All results below come from a machine-learned surrogate that estimates what the named method would give; none is a calculation or measurement. Some random noise has been added.

If ML-predicted HSE06 hybrid DFT is used for Ca on Ge's site next to Ni on Ge's site in diamond-cubic Ge (Fd-3m), the resulting binding energy of the complex for neutral defects (positive if bound) is 1.78 eV.
Entry for the In(101)/NbB(010) stack with 4.4 atoms/nm² of N between the layers (remark: not checked against measurements): ML-predicted r2SCAN meta-GGA separation energy per unit area (after relaxation, impurity kept on the side that minimizes the energy) = 1.27 J/m².
For Pd(111) on Mo2C(111) with an amount of Mn equivalent to 1/3 ML between them (remark: not checked against measurements), the relaxed separation work (lower of the values for leaving the impurity on the film or on the substrate) at the ML-predicted r2SCAN meta-GGA level of theory is 3.76 J/m².
When Ag at an interstitial site added to a cluster of three N substituted next to a vacancy in diamond-cubic germanium (Fd-3m, #227) is treated with ML-predicted HSE06 hybrid DFT, the incremental binding energy (separate cluster and interstitial minus the combined complex, all neutral) is 2.9 eV.
